Surrogate-model predictions for real and hypothetical materials (not first-principles results):

Mg6TiO8 (space group Fm-3m), N atom occupying an O lattice site (NO) | ML-r2SCAN with HSE06 band edges (remark: further charges may be stable) | (0/−) charge transition level above the VBM 2.2 eV
ZrCuSi (space group Pnma), Cu–Si antisite pair, charge: 0 | ML-r²SCAN | energy cost of swapping two nearby atoms 1.5 eV